A fitted model's guesses for real and hypothetical materials (not simulated directly)

formula; space group; system; functional; remark; result
P63/mmc Mg(10-10) on P63/mmc MoSe2(0001), fit 2; -; -; ML-r2SCAN+rVV10; this method failed a lab check; interface separation energy 0.53 J/m2
amorphous Ge56Sb18Te26; -; -; ML-r2SCAN with HSE06's shift; "a learned potential made the glass; this method failed a lab check"; predicted band gap energy by the Tauc method 0.30 eV
amorphous Ta2O5-doped WO3 (24.2 mol% Ta2O5); -; -; ML-r2SCAN+rVV10; a learned potential made the glass; elastic modulus 50.0 GPa
Sb2AsO6F; P21, No. 4; -; ML-HSE06; -; predicted bandgap 4.11 eV
InAlSe3S2; Cc; -; ML-r2SCAN+rVV10; without LO-TO splitting; highest-frequency Γ mode without LO–TO splitting 472 cm⁻¹
LiTaO2; R3m, No. 160; -; ML-r2SCAN and r2SCAN+rVV10; -; ε(0) 13.8
HgGa4As4Se; R3m, No. 160; Ga_Hg + Hg_Ga antisite pair, charge: 0; ML-r2SCAN+rVV10; -; defect formation energy E_form of a closely spaced antisite pair 0.15 eV
TiBiSb; Fmmm, No. 69; -; ML-r2SCAN; -; average linear thermal expansion coefficient at 300 K 14.4 ppm/K
amorphous Si48Ta28Al24 oxide; -; -; ML-r2SCAN; a learned potential made the glass; formation energy -2.95 eV/atom
Sc2Fe3Al; P63/mmc; (10-10) surface; ML-r2SCAN; -; surface formation energy 1.88 J/m2
La6Y2SiO10; I-4m2, No. 119; -; ML-r2SCAN+U+rVV10; -; E_form -3.35 eV/atom
La3Lu5Pt4; Pmm2, No. 25; -; ML-r2SCAN; -; E_form -0.95 eV/atom